Rough figures, taken from calculations and perturbed at random

crystal & symmetry & system & method & remark & result \\
\hline
alpha-quartz SiO2 & P3221 & Hf on Si's site next to interstitial F & approximate HSE06 & the host may rearrange around Hf_Si–F_i(0); Hf_Si–F_i can rearrange into a lower defect & transition level above valence band (0/-1) 1.89 eV \\
elemental silicon & - & Au_Si–Bi_Si & approximate HSE06 & - & transition level below conduction band (0/-1) 0.15 eV \\
zinc telluride & - & migration of the Cl interstitial, singly positive & approximate r2SCAN & The final single points moved r2SCAN's barrier by -0.15 eV, so it depends on the k-points, or on which electronic state a run finds & migration barrier (in all three dimensions) 1.14 eV \\
alpha-aluminum(III) oxide & No. 167 & Ga_Al–V_O & approximate HSE06 & - & binding energy (positive if they attract) (Ga_Al(0) + v_O(0) → Ga_Al–v_O(0)) 1.4 eV \\
beta-Ga2O3 & C2/m & Sn on Ga's site next to interstitial O & approximate HSE06 & - & binding energy (positive if they attract) (Sn_Ga(+1) + O_i(+1) → Sn_Ga–O_i(+2)) -0.16 eV \\
zincblende boron monoarsenide & - & migration of the Na interstitial, singly positive & approximate HSE06 & - & migration barrier (in all three dimensions) 1.91 eV \\
monoclinic HfO2 & P21/c & In on Hf's site next to Nb on Hf's site & approximate HSE06 & - & transition level above valence band (0/-1) 3.89 eV \\
ordered Hf0.5Zr0.5O2 & No. 7 & F_O–Si_Hf, ordered alloy phase & approximate HSE06 & - & transition level above valence band (+1/-1) 4.35 eV \\
zinc monoxide & - & N_O–Na_Zn & approximate HSE06 & N_O–Na_Zn(+4) may not be converged & transition level above valence band (+4/+2) 0.67 eV \\
LaAlO3 & R-3c & Be migration by the interstitial mechanism, rhombohedral, charge +2 & approximate r2SCAN & - & migration barrier (in all three dimensions) 1.2 eV \\
C & Fd-3m & O on C's site next to S on C's site & approximate HSE06 & O_C–S_C(-1) has rearranged away from the named sites & binding energy (positive if they attract) (O_C(-1) + S_C(0) → O_C–S_C(-1)) 5.97 eV \\
β-trisilicon tetranitride & - & Ti_Si–H_i & approximate HSE06 & - & binding energy (positive if they attract) (Ti_Si(0) + H_i(-1) → Ti_Si–H_i(-1)) 1.02 eV \\
aluminium nitride & - & migration of the Ge interstitial, net charge +4 & approximate r2SCAN & In r2SCAN a form with the displaced host atom further from the guest, or the host further rearranged, lies up to 0.5 eV below the lowest compact form & migration barrier (within the (0 0 1) plane) 2.99 eV \\
magnesium monoxide & - & migration of the C interstitial, net charge 0, unpaired electrons: 2 & approximate r2SCAN & - & migration barrier (in all three dimensions) 2.83 eV \\
SiC & P63mc & Al migration by the interstitial mechanism, 4H, charge +3 & approximate r2SCAN & - & migration barrier (within the (0 0 1) plane) 2.44 eV \\
anatase titanium(IV) oxide & - & migration of the La interstitial, triply positive & approximate HSE06 & - & migration barrier (within the (0 0 1) plane) 1.68 eV \\
indium gallium zinc oxide & No. 10 & Ga_Zn–Sn_Ga, ordered alloy phase & approximate HSE06 & - & binding energy (positive if they attract) (Fermi level at mid-gap) -0.29 eV \\
Si2N2O & Cmc21 & P on Si's site next to P on Si's site & approximate HSE06 & some electrons of P_Si–P_Si(-4) may be the host's own; P_Si–P_Si(-4) may not be converged & transition level above valence band (-2/-4) 6.8 eV \\
rhombohedral yttrium oxide fluoride & - & migration of the N interstitial, triply negative & approximate r2SCAN & In r2SCAN a form with the displaced host atom further from the guest, or the host further rearranged, lies up to 0.5 eV below the lowest compact form; In r2SCAN the search met a form with two or more host atoms on other elements' sites, 1.3 eV under the path's top & migration barrier (within the (0 0 1) plane) 2.77 eV \\
bixbyite In2O3 & Ia-3 & Mg on In's site next to a vacancy of In & approximate HSE06 & - & binding energy (positive if they attract) (Fermi level at mid-gap) 1.34 eV \\
zinc-blende GaAs & F-43m & O on As's site next to Si on Ga's site & approximate HSE06 & O_As–Si_Ga(-2) has rearranged away from the named sites; the host may rearrange around O_As(-1) & binding energy (positive if they attract) (Fermi level at the conduction band's bottom) 1.4 eV \\
YF3 & Pnma & Zr migration by the interstitial mechanism, orthorhombic, charge +4 & approximate r2SCAN & The lowest form's or the saddle's largest moves, in the smaller cell and then in HSE06, add up to over 0.8 Å, so HSE06's value is less sure & migration barrier (along [0 1 0]) 1.74 eV \\
zincblende Si0.5Ge0.5 & - & P_Si–Sn_Ge, ordered alloy phase & approximate HSE06 & P_Si–Sn_Ge(+1) can rearrange into a lower defect; P_Si(+1) can rearrange into a lower defect; Sn_Ge(0) can rearrange into a lower defect & binding energy (positive if they attract) (P_Si(+1) + Sn_Ge(0) → P_Si–Sn_Ge(+1)) 0.48 eV \\
c-boron nitride & - & S_N–V_N & approximate HSE06 & S_N–v_N(0) can rearrange into a lower defect; S_N–v_N can rearrange into a lower defect; v_N can rearrange into a lower defect & binding energy (positive if they attract) (between neutral defects) 3.78 eV \\